Machine-learning estimates, not calculations

| Formula | Functional | Remark | Work of separation [J/m²] |
|---|---|---|---|
| Ba(110) on B-ended MoB2(0001) (rhombohedral MoB2 structure) | ML-estimated r2SCAN+rVV10 | this method has passed no lab check, and failed one on pairs that react | 2.85 |
| R-3m Y2C(10-14) on I4/mcm TlInTe2(211) | ML-estimated r2SCAN+rVV10 | this method failed a lab check: work of separation | 1.67 |
| Pnma GeSe(001) on Immm K2PtS2(011) | ML-estimated r2SCAN+rVV10 | - | 0.32 |
| Im-3m Mo(110) on P63/mmc Re(10-10) | ML-estimated r2SCAN+rVV10 | - | 5.69 |
| Bi$_{4}$Si$_{3}$O$_{12}$(110) covered by RuO$_{2}$(100) | ML-estimated r2SCAN+rVV10 | this method failed a lab check: work of separation | 1.17 |
| FeAs$_{2}$(010) covered by CsAgO(100) | ML-estimated r2SCAN+rVV10 | - | 0.8 |
| RbLuS$_{2}$(0001) covered by SrY$_{2}$O$_{4}$(100) | ML-estimated r2SCAN+rVV10 | - | 0.81 |
| Fd-3m Si(110) on P-4m2 CdZnTe2(100) [zincblende (110)] | ML-estimated r2SCAN+rVV10 | - | 1.19 |
| P63/mmc Os(10-10) on P-3m1 Sb2Te(0001) | ML-estimated r2SCAN+rVV10 | - | 2.16 |
| I4/mcm Fe2B(001) on P-62m Yb3Si5(10-11) | ML-estimated r2SCAN+rVV10 | - | 3.15 |
| Pm-3n Nb3Te(111) on F-43m ZnS(111)A | ML-estimated r2SCAN+rVV10 | this method failed a lab check: work of separation | 2.26 |
| KI(110) covered by Co$_{2}$Si(100) | ML-estimated r2SCAN+rVV10 | this method failed a lab check: work of separation | 0.85 |